Machine-learning estimates (not calculations):

## Ca₂₈YZr₂Bi in P3, trigonal
ML-DFT (r2SCAN) results
luminous transmittance of a 10 nm thick film: 53.4 %

## fluorite-structured CeO₂(111) with an Al₃Sc(111) overlayer
ML-r²SCAN+rVV10 results
remark: this method failed a lab check
θ_c: 77 degrees

## Ca6GaSn9Rh6 in P4/nmm
ML-DFT (r2SCAN) results
stiffness matrix element C44: 29.4 GPa

## Ba3Si2H20Se11 in Pmc21
ML-r²SCAN+rVV10 results
m*_DOS (electrons): 1.22 m_e